Estimates from a network trained on simulations for materials that may not exist (not simulated directly).

| Crystal | Symmetry | Theory | Largest phonon frequency in the Brillouin zone [cm-1] |
|---|---|---|---|
| ThCa4Co2N4 | Cmmm | ML-r²SCAN | 699 |
| monoclinic SrHfV₂WO₁₁ | C2/m | ML-r²SCAN | 1032 |
| hexagonal Gd₂MnAl₃ | P6₃/mmc | ML-r²SCAN | 328 |
| KRb2Re3O12 | I41/a | ML-r2SCAN+U | 1007 |
| Sr2Rb2ZrSe5 | Cc | ML-r²SCAN | 243 |
| tetragonal LiGaGeO₄ | I4̄ | ML-r²SCAN | 865 |
| tetragonal SrRaF₄ | P4/mmm | ML-r²SCAN | 362 |
| cubic strontium pyrotantalate | Fd3̄m | ML-r²SCAN | 895 |
| monoclinic Sr₈Co₂Ru₂O₁₃ | P2₁/c | ML-r2SCAN+U | 699 |
| AuNS2 | R-3m | ML-r²SCAN | 1428 |
| tetragonal Cu₂InAlTe₄ | I4̄2m | ML-r2SCAN+rVV10 | 329 |
| tetragonal VCr₂MnAl | I4̄ | ML-r²SCAN | 353 |
| SrLu2O4 | Cmcm | ML-r²SCAN | 624 |
| orthorhombic Na₃ZnAlTi₂O₈ | P2₁2₁2 | ML-r²SCAN | 849 |
| α-KLuW | - | ML-r²SCAN | 960 |
| monoclinic BaCaF₄ | P2₁ | ML-r²SCAN | 452 |
| VB2 | P6/mmm | ML-r²SCAN | 947 |
| rhombohedral Sr₂Zr₇O₁₆ | R3̄ | ML-r²SCAN | 770 |
| tetragonal Ag₅(VO₄)Te | P4/nmm | ML-r²SCAN | 882 |
| monoclinic TlMn₅Cl₁₁ | C2/m | ML-r2SCAN+rVV10 | 281 |
| orthorhombic Li₇MgTaIn₃ | Ama2 | ML-r²SCAN | 406 |
| Ba2La2O5 | P21/c | ML-r²SCAN | 557 |
| monoclinic V₂O₄Br | Cc | ML-r2SCAN+U | 1007 |
| orthorhombic Ta₂NbN₃ | Cmcm | ML-r²SCAN | 695 |
| RbB3H8 | Pmn21 | ML-r2SCAN+rVV10 | 2672 |
| trigonal Cs₂Ta₂SeS₃ | P3m1 | ML-r²SCAN | 376 |
| cubic CaZn | Pm3̄m | ML-r²SCAN | 192 |
| CrHf(PO4)2 | P21/m | ML-r2SCAN+U | 1270 |
| triclinic MoP₂O₇ | P1̄ | ML-r2SCAN+U | 1280 |
| orthorhombic potassium manganate(VII) | Pnma | ML-r²SCAN | 1043 |
| tetragonal MgZn₂GaTe₄ | I4̄2m | ML-r2SCAN+rVV10 | 268 |
| BaHg2Br8 | I422 | ML-r²SCAN | 210 |